Machine-learning estimates for possibly hypothetical materials (not first-principles results)

With ML-r2SCAN and r2SCAN+rVV10, we obtain for monoclinic RbYZnS$_3$ in P2$_1$ a static relative permittivity of 10.